Properties predicted by machine learning for possibly hypothetical materials (not simulated directly)

Crystal	Theory	Remark	Result
interface of SrSn0.25Ti0.75O3 with PbHfO3, coherently strained to (001)-oriented SrTiO3	an ML model of a dielectric-dependent hybrid+SOC	this method failed a lab check	conduction band offset Ec(PbHfO3) − Ec(SrSn0.25Ti0.75O3) 0.23 eV
interface of PbZrO3 with LaGa0.25Sc0.75O3, coherently strained to (001)-oriented GdScO3	an ML model of a dielectric-dependent hybrid+SOC	this method failed a lab check	conduction band offset Ec(LaGa0.25Sc0.75O3) − Ec(PbZrO3) 2.29 eV
interface of PbHf0.75Sn0.25O3 with PbTiO3, coherently strained to (001)-oriented SrZr0.75Ti0.25O3	an ML model of a dielectric-dependent hybrid+SOC	this method failed a lab check	conduction band offset Ec(PbTiO3) − Ec(PbHf0.75Sn0.25O3) -0.59 eV
KTa0.5Nb0.5O3/K0.5Ag0.5SbO3 on SrTiO3(001)	an ML model of a dielectric-dependent hybrid+SOC	this method failed a lab check	conduction band offset Ec(K0.5Ag0.5SbO3) − Ec(KTa0.5Nb0.5O3) -1.71 eV
interface of Ba0.5Sr0.5ZrO3 with KTa0.5Nb0.5O3, coherently strained to (001)-oriented SrHf0.5Ti0.5O3	an ML model of a dielectric-dependent hybrid+SOC	this method failed a lab check	conduction band offset Ec(KTa0.5Nb0.5O3) − Ec(Ba0.5Sr0.5ZrO3) -1.91 eV
interface of LaInO3 with LaYO3, coherently strained to (001)-oriented Ba0.5Sr0.5HfO3	an ML model of a dielectric-dependent hybrid+SOC	this method failed a lab check	conduction band offset Ec(LaYO3) − Ec(LaInO3) 1.92 eV
interface of YGa0.75Sc0.25O3 with LaAl0.75Ga0.25O3, coherently strained to (001)-oriented YGa0.75Sc0.25O3	an ML model of a dielectric-dependent hybrid+SOC	this method failed a lab check	conduction band offset Ec(LaAl0.75Ga0.25O3) − Ec(YGa0.75Sc0.25O3) -0.69 eV
interface of Sr0.5Pb0.5Zr0.25Ti0.75O3 with BiAlO3, coherently strained to (001)-oriented KTa0.25Nb0.75O3	an ML model of a dielectric-dependent hybrid+SOC	this method failed a lab check	conduction band offset Ec(BiAlO3) − Ec(Sr0.5Pb0.5Zr0.25Ti0.75O3) -0.29 eV
interface of LaGa0.75Sc0.25O3 with K0.5Na0.5TaO3, coherently strained to (001)-oriented LaGaO3	an ML model of a dielectric-dependent hybrid+SOC	this method failed a lab check	conduction band offset Ec(K0.5Na0.5TaO3) − Ec(LaGa0.75Sc0.25O3) -2.68 eV
interface of PbTiO3 with La0.5Bi0.5AlO3, coherently strained to (001)-oriented NaNbO3	an ML model of a dielectric-dependent hybrid+SOC	this method failed a lab check	conduction band offset Ec(La0.5Bi0.5AlO3) − Ec(PbTiO3) 0.89 eV
interface of KNbO3 with LaLu0.75Y0.25O3, coherently strained to (001)-oriented GdScO3	an ML model of a dielectric-dependent hybrid+SOC	this method failed a lab check	conduction band offset Ec(LaLu0.75Y0.25O3) − Ec(KNbO3) 3.95 eV
interface of NaSbO3 with Ba0.5Ca0.5TiO3, coherently strained to (001)-oriented LaInO3	an ML model of a dielectric-dependent hybrid+SOC	this method failed a lab check	conduction band offset Ec(Ba0.5Ca0.5TiO3) − Ec(NaSbO3) 1.32 eV
β-Ga2O3/β-Al1.25Ga0.75O3 on β-Ga2O3(001)	an ML model of a dielectric-dependent hybrid+SOC	this method failed a lab check	conduction band offset Ec(β-Al1.25Ga0.75O3) − Ec(β-Ga2O3) 1.09 eV
interface of PbTiO3 with AgSbO3, coherently strained to (001)-oriented LSAT	an ML model of a dielectric-dependent hybrid+SOC	this method failed a lab check	conduction band offset Ec(AgSbO3) − Ec(PbTiO3) -1.90 eV
interface of Ca0.5Pb0.5TiO3 with LaAl0.75Sc0.25O3, coherently strained to (001)-oriented Ba0.5Sr0.5HfO3	an ML model of a dielectric-dependent hybrid+SOC	this method failed a lab check	conduction band offset Ec(LaAl0.75Sc0.25O3) − Ec(Ca0.5Pb0.5TiO3) 2.31 eV
interface of Na0.5Ag0.5Ta0.5Nb0.5O3 with AgTaO3, coherently strained to (001)-oriented YScO3	an ML model of a dielectric-dependent hybrid+SOC	this method failed a lab check	conduction band offset Ec(AgTaO3) − Ec(Na0.5Ag0.5Ta0.5Nb0.5O3) 0.34 eV
KTaO3/Ba0.5Pb0.5TiO3 on LaAlO3(001)	an ML model of a dielectric-dependent hybrid+SOC	this method failed a lab check	conduction band offset Ec(Ba0.5Pb0.5TiO3) − Ec(KTaO3) -0.12 eV
interface of PbSnO3 with PbSn0.5Ti0.5O3, coherently strained to (001)-oriented NdScO3	an ML model of a dielectric-dependent hybrid+SOC	this method failed a lab check	conduction band offset Ec(PbSn0.5Ti0.5O3) − Ec(PbSnO3) 0.31 eV
interface of PbHf0.75Sn0.25O3 with LaSc0.5In0.5O3, coherently strained to (001)-oriented KTa0.5Sb0.5O3	an ML model of a dielectric-dependent hybrid+SOC	this method failed a lab check	conduction band offset Ec(LaSc0.5In0.5O3) − Ec(PbHf0.75Sn0.25O3) 2.67 eV
interface of NaSbO3 with Ba0.5Sr0.5TiO3, coherently strained to (001)-oriented CaTiO3	an ML model of a dielectric-dependent hybrid+SOC	this method failed a lab check	conduction band offset Ec(Ba0.5Sr0.5TiO3) − Ec(NaSbO3) 0.77 eV
PbHfO3/Sr0.5Ca0.5Zr0.5Hf0.5O3 on SrTiO3(001)	an ML model of a dielectric-dependent hybrid+SOC	this method failed a lab check	conduction band offset Ec(Sr0.5Ca0.5Zr0.5Hf0.5O3) − Ec(PbHfO3) 1.83 eV
interface of Sr0.5Pb0.5GeO3 with YInO3, coherently strained to (001)-oriented BiGaO3	an ML model of a dielectric-dependent hybrid+SOC	this method failed a lab check	conduction band offset Ec(YInO3) − Ec(Sr0.5Pb0.5GeO3) 2.97 eV
K0.5Ag0.5NbO3/LaAl0.75In0.25O3 on SrSn0.5Ti0.5O3(001)	an ML model of a dielectric-dependent hybrid+SOC	this method failed a lab check	conduction band offset Ec(LaAl0.75In0.25O3) − Ec(K0.5Ag0.5NbO3) 3.13 eV
interface of La0.5Bi0.5GaO3 with PbTiO3, coherently strained to (001)-oriented KNbO3	an ML model of a dielectric-dependent hybrid+SOC	this method failed a lab check	conduction band offset Ec(PbTiO3) − Ec(La0.5Bi0.5GaO3) -1.18 eV